# ML estimates for possibly hypothetical materials (not simulated directly)

formula	symmetry	system	functional	remark	result
Na2AgCeBr6	Fm-3m	-	ML-r2SCAN+U	-	enthalpy of formation -1.67 eV/atom
ZnS1−xTex (x = 0.625)–GaAs1−xSbx (x = 0.5) heterointerface, coherently strained to (001)-oriented InP	-	-	ML-HSE06+SOC	this method failed a lab check	conduction band offset (second layer relative to the first layer) -0.40 eV
orthorhombic ZrPtGe (001) on trigonal Li2CeN2 (0001)	-	-	ML-r2SCAN+rVV10	this method failed a lab check	work of separation per unit area 1.70 J/m^2
Ba4In2Te2Se5	P4/mbm	Mg-on-In substitution	an ML model of the study of a defect (r2SCAN+rVV10, against HSE06's band edges)	further charges may be stable	formation energy of the defect with the Fermi level at mid-gap, under growth conditions that favour it -0.09 eV
hexagonal MoSe2 (0001) on monoclinic SrSiO3 (11-1)	-	-	ML-r2SCAN+rVV10	this method failed a lab check	work of separation per unit area 0.29 J/m^2
amorphous Ge33Te36S18Sb13	-	-	ML-r²SCAN	a learned potential made the glass	low-frequency dielectric constant 26.8
crystalline TiC–a-HfSiO4 interface	-	-	ML-r²SCAN	a learned potential made the glass	unrelaxed work of separation 1.02 J/m^2
PdPtCuIn	F-43m	-	ML-r²SCAN	-	K0 170 GPa